Estimated by a model fitted to DFT

{"formula": "fluorite CaF2", "case": "C-on-Ca substitution adjacent to Cl on the F sublattice", "xc": "surrogate HSE06", "remark": "shallow levels aren't counted", "transition level above valence band (-2/-3) [eV]": 8}
{"formula": "bixbyite In2O3", "sg": "Ia-3", "case": "Ca on the In site beside Be replacing an In atom", "xc": "estimated HSE06", "remark": "shallow levels aren't counted", "transition level for +1/0 relative to the VBM [eV]": 0.75}
{"formula": "monoclinic HfO2", "sg": "P21/c", "case": "1NN complex of Ta on the Hf sublattice with the Sc-on-Hf substitution", "xc": "surrogate HSE06", "remark": "shallow levels aren't counted", "location of ε(+1/0) above the valence band edge [eV]": 0.34}
{"formula": "wurtzite AlN", "case": "Mg_Al-C_i pair", "xc": "surrogate HSE06", "remark": "shallow levels aren't counted", "(-1/-2) level measured from the valence band maximum [eV]": 4.29}
{"formula": "zinc-blende AlAs", "case": "nearest-neighbour configuration of a single C interstitial and the Si_Al substitutional defect", "xc": "surrogate HSE06", "remark": "shallow levels aren't counted", "thermodynamic charge transition level (0/-1) from the valence band [eV]": 1.13}
{"formula": "cubic BN", "case": "substitutional Na on the B site adjacent to the Cl_N substitutional defect", "xc": "estimated HSE06", "remark": "shallow levels aren't counted", "ε(+1/0) referenced to the valence band edge [eV]": 1.41}
{"formula": "InGaZnO4", "sg": "P2/m", "case": "Be in place of one In atom next to a Cd atom occupying a Zn site, an ordered alloy", "xc": "ML-estimated HSE06", "remark": "shallow levels aren't counted", "transition level above valence band (+1/0) [eV]": 0.43}
{"formula": "wurtzite beryllium monoxide", "sg": "P63mc", "case": "substitutional nitrogen impurity at the oxygen site next to vanadium at an interstitial site", "xc": "ML-predicted HSE06", "remark": "shallow levels aren't counted", "double acceptor level (-/2-) above Ev [eV]": 8.56}
{"formula": "θ-Al2O3", "case": "Ga on Al's site next to In on Al's site", "xc": "estimated HSE06", "remark": "shallow levels aren't counted", "ε(+1/0) − E_V [eV]": 0.04}
{"formula": "rutile SnO2", "sg": "P42/mnm", "case": "interstitial oxygen beside a Cl_O substitution", "xc": "ML-HSE06", "remark": "shallow levels aren't counted", "+3/+2 charge-state transition energy above the VBM [eV]": 0.27}
{"formula": "β-Ga2O3", "case": "Cl on O's site next to interstitial Co", "xc": "ML-predicted HSE06", "remark": "shallow levels aren't counted", "thermodynamic +3/+2 level above the valence band [eV]": 2.09}
{"formula": "wurtzite ZnO", "case": "Re substituting for Zn as a nearest neighbour of substitutional Te on the O site", "xc": "surrogate HSE06", "remark": "shallow levels aren't counted", "ε(+3/+2) referenced to the valence band edge [eV]": 1.09}